ML estimates.

* MgB2C6 [P2_1/c, monoclinic]: ML-r2SCAN electronic permittivity by r2SCAN 9.3
* Li3Rh2PuS6 [P-1, triclinic]: ML-HSE06 electronic permittivity 8.7
* Mg4P2O [I4/mmm, tetragonal]: ML-HSE06 electronic permittivity 7.00
* B5As2PSe3 [Pmm2]: ML-HSE06 electronic permittivity 8.1
* Al2TeS2 [I4_1md, tetragonal]: ML-r2SCAN electronic permittivity by r2SCAN 5.06
* B4S [R-3m, rhombohedral]: ML-HSE06 electronic permittivity 6.51
* scheelite-type calcium tungstate: ML-HSE06 electronic permittivity 3.44
* ZnScMoS4 [Imma]: ML-r2SCAN electronic permittivity by r2SCAN 8.1
* lithium metavanadate (LiVO3) [R3c, rhombohedral]: ML-HSE06 electronic permittivity 5.13
* Ba2NiTeO6 [Fm-3m, cubic]: ML-HSE06 electronic permittivity 4.07
* NaPoAl2Te4 [C2, monoclinic]: ML-r2SCAN electronic permittivity by r2SCAN 7.55
* In6Sn8S19 [P1]: ML-HSE06 electronic permittivity 8.5
* Sr2PdO4 [Pbam]: ML-HSE06 electronic permittivity 4.99
* Sr5B4TeO14 [P4/mnc, tetragonal]: ML-r2SCAN electronic permittivity 3.08
* CuAl2Ge2O7F2 [Pnma]: ML-r2SCAN and HSE06 electronic permittivity 2.88
* SrSnSO [Cm, monoclinic]: ML-HSE06 electronic permittivity 5.80
* lithium thioantimonate (Li3SbS4) [I-42m, tetragonal]: ML-HSE06 electronic permittivity 4.10
* Ca2B2O5 [P-1]: ML-r2SCAN+U and HSE06 electronic permittivity 2.68
* LaSbF6 [R-3, rhombohedral]: ML-HSE06 electronic permittivity 2.45
* Sr3TeSe2 [P-3m1]: ML-r2SCAN and r2SCAN+rVV10 electronic permittivity 4.96
* Cs2SmYS4 [P2_1, monoclinic]: ML-HSE06 electronic permittivity 4.49
* potassium hexachlorohafnate (K2HfCl6) [Fm-3m, cubic]: ML-HSE06 electronic permittivity 2.78
* CaSnGe2O6 [C2/c]: ML-HSE06 electronic permittivity 3.64
* lanthanum(III) tungstate (La2W3O12) [Ia-3d, cubic]: ML-r2SCAN0 electronic permittivity 2.62
* Sr2BiTaO6 [Fm-3m, cubic]: ML-HSE06 electronic permittivity 4.57
* SrMnF4 [I4/mcm, tetragonal]: ML-r2SCAN electronic permittivity 2.27
* aluminum tantalate (AlTaO4) [I4_1/a, tetragonal]: ML-r2SCAN electronic permittivity 4.57
* C6H18O8P2Zn [C2/c, monoclinic]: ML-r2SCAN and r2SCAN+rVV10 electronic permittivity 2.39
* Ca4AlTlInRhO10 [Cmc2_1, orthorhombic]: ML-HSE06 electronic permittivity 4.20
* Ag2As2O7 [C2/c, monoclinic]: ML-r2SCANh electronic permittivity 4.39
* LaYSiS5 [Pmc2_1, orthorhombic]: ML-r2SCAN and r2SCAN+rVV10 electronic permittivity 6.43
* NaPN2 [Cm, monoclinic]: ML-HSE06 electronic permittivity 3.50